A fitted model's guesses for real and hypothetical materials (not first-principles results).

Calculations on Ca$_7$GeN$_6$ in P$\bar{4}$2$_1$m, #113 with ML-r2SCAN+SOC yield a r2SCAN band gap with spin-orbit coupling of 1.84 eV.

With ML-r2SCAN+SOC, we obtain for La$_3$WN$_5$ in I4mm, #107 a r2SCAN band gap with spin-orbit coupling of 1.01 eV.

With ML-r2SCAN+SOC, we obtain for B2 KBr a r2SCAN band gap with spin-orbit coupling of 4.96 eV.

With ML-r2SCAN+SOC, we obtain for AgBiF4 in I41/a a r2SCAN band gap with spin-orbit coupling of 2.90 eV.

Calculations on C$_{19}$H$_{31}$ClN$_2$O in P1, #1 with ML-r2SCAN+SOC yield a r2SCAN band gap with spin-orbit coupling of 4.66 eV.

With ML-r2SCAN+SOC, we obtain for Li$_3$Bi$_7$O$_{12}$ in P$\bar{1}$, #2 a r2SCAN band gap with spin-orbit coupling of 2.51 eV.

Calculations on SrZn$_2$(AsO$_4$)$_2$ in P2$_1$/c, #14 with ML-r2SCAN+SOC yield a r2SCAN band gap with spin-orbit coupling of 3.79 eV.

Calculations on C$_{13}$Br$_5$F$_5$O$_2$ in P2$_1$, #4 with ML-r2SCAN+SOC yield a r2SCAN band gap with spin-orbit coupling of 3.06 eV.

With ML-r2SCAN+SOC, we obtain for LaTlSn$_7$Pb$_3$Cl$_{24}$ in P$\bar{3}$1c, #163 a r2SCAN band gap with spin-orbit coupling of 2.97 eV.

With ML-r2SCAN+SOC, we obtain for Sr$_4$VAsO$_9$ in P$\bar{3}$c1, #165 a r2SCAN band gap with spin-orbit coupling of 2.34 eV.

With ML-r2SCAN+SOC, we obtain for KPdYO4 in I4mm a r2SCAN band gap with spin-orbit coupling of 0.71 eV.

With ML-r2SCAN+SOC, we obtain for C$_6$H$_{18}$Cl$_4$Co$_2$Pd in P$\bar{1}$, #2 a r2SCAN band gap with spin-orbit coupling of 1.89 eV.

Calculations on Na$_6$Ca$_2$BeTe$_6$ in P$\bar{1}$, #2 with ML-r2SCAN+SOC yield a r2SCAN band gap with spin-orbit coupling of 2.50 eV.

Calculations on KSbO2F2 in P21/m with ML-r2SCAN+SOC yield a r2SCAN band gap with spin-orbit coupling of 3.07 eV.

With ML-r2SCAN+SOC, we obtain for CsCuTe in C2/m, #12 a r2SCAN band gap with spin-orbit coupling of 1.00 eV.

Calculations on Li$_3$Ta$_2$Ag$_3$Ge$_3$S$_{11}$ in I4/m, #87 with ML-r2SCAN+SOC yield a r2SCAN band gap with spin-orbit coupling of 1.37 eV.

With ML-r2SCAN+SOC, we obtain for RbY$_2$InTe$_4$ in P$\bar{6}$m2, #187 a r2SCAN band gap with spin-orbit coupling of 0.88 eV.

Calculations on KMgCa$_3$F$_9$ in P$\bar{6}$c2, #188 with ML-r2SCAN+SOC yield a r2SCAN band gap with spin-orbit coupling of 7.67 eV.

With ML-r2SCAN+SOC, we obtain for Na$_3$MgZn$_2$P$_3$O$_{12}$ in Fmm2, #42 a r2SCAN band gap with spin-orbit coupling of 4.59 eV.

Calculations on InAsO$_3$ in Pm, #6 with ML-r2SCAN+SOC yield a r2SCAN band gap with spin-orbit coupling of 2.72 eV.

With ML-r2SCAN+SOC, we obtain for Tl$_2$Pd$_3$ZrS$_6$ in C2, #5 a r2SCAN band gap with spin-orbit coupling of 0.79 eV.

With ML-r2SCAN+SOC, we obtain for CsRb$_3$K$_2$As$_2$ in P3m1, #156 a r2SCAN band gap with spin-orbit coupling of 0.32 eV.

With ML-r2SCAN+SOC, we obtain for C$_{10}$H$_{12}$MnO$_4$P in P$\bar{1}$, #2 a r2SCAN band gap with spin-orbit coupling of 3.53 eV.

With ML-r2SCAN+SOC, we obtain for Ba2Zn(PO4)2 in P-3m1 a r2SCAN band gap with spin-orbit coupling of 4.90 eV.

With ML-r2SCAN+SOC, we obtain for K$_6$BaCl$_8$ in Fm$\bar{3}$m, #225 a r2SCAN band gap with spin-orbit coupling of 5.91 eV.

Calculations on C$_9$H$_7$FN$_2$O in P2$_1$2$_1$2$_1$, #19 with ML-r2SCAN+SOC yield a r2SCAN band gap with spin-orbit coupling of 3.39 eV.

Calculations on Ba$_2$B$_2$O$_5$ in Pnma, #62 with ML-r2SCAN+SOC yield a r2SCAN band gap with spin-orbit coupling of 4.58 eV.

Calculations on C$_{10}$H$_{11}$MnSe$_3$ in P2$_1$/m, #11 with ML-r2SCAN+SOC yield a r2SCAN band gap with spin-orbit coupling of 0.83 eV.

Calculations on RbReI$_8$ in P4$_2$mc, #105 with ML-r2SCAN+SOC yield a r2SCAN band gap with spin-orbit coupling of 0.17 eV.

Calculations on Sr$_4$GaTaO$_8$ in P2$_1$/c, #14 with ML-r2SCAN+SOC yield a r2SCAN band gap with spin-orbit coupling of 4.32 eV.

Calculations on FrSr2Sc2AgF12 in P-31c with ML-r2SCAN+SOC yield a r2SCAN band gap with spin-orbit coupling of 3.96 eV.

With ML-r2SCAN+SOC, we obtain for BaLu$_2$AgPdO$_6$ in C2/m, #12 a r2SCAN band gap with spin-orbit coupling of 0.83 eV.